Estimates, from a fitted model

Columns: ML-estimated bulk modulus [GPa]; ML-estimated mean atomic volume [Å³]; ML-estimated Debye temperature Θ_D [kelvins]
Er0.93Mn1.07O3: 171, 11.74, 450
P6/mmm CaP2: 51, 20.9, 400
LiLaSn: 48.6, 26.7, 260
Li3BiS4: 31.0, 21.3, 240
Y7O10: 148, 14.91, 490
KDyO2: 86, 16.14, 400
P-421m Sr2CdSi2O7: 101, 14.04, 440
CaHo2Zn2Sb2P2: 60, 23.7, 260
P2_1/m ErTa3O9: 160, 12.15, 430
Rb2MgC2O6: 49.8, 13.38, 360
VNbCr2S8: 49.6, 17.87, 330
RbAg7Se4: 46.1, 23.0, 150
Mo3CuI: 90, 18.35, 240
Eu0.743Os2Co2Sb12: 93, 23.3, 260
NaCaMg2I7: 16.4, 36.3, 140
Re4Cl8N9: 19.6, 19.88, 180
Pna2_1 Ti2Na6In2SO13: 72, 12.85, 440
Fe2BaAl2O7: 97, 14.31, 430
SnTeO4: 47.1, 14.06, 280
P-42_1c VAg3S4: 32.3, 22.9, 180
Nb2MgC: 150, 15.29, 480
Al2Be3Dy2O10Sr: 162, 10.35, 590
Al0.08Fe0.92O2H: 135, 8.68, 580
Fe3Bi: 91, 15.26, 250
Cu2Ni: 155, 11.40, 380
I-42d RbAlS2: 29.0, 26.5, 230
CaZn: 34.1, 26.4, 260
NH4P4O6Br: 18.3, 13.39, 280
Tm0.14Gd0.86: 37.9, 32.5, 180
DyCuSbO: 95, 17.75, 240
Sc4Br3: 44.9, 24.3, 270
Zr0.92O0.08H1.96: 119, 8.91, 400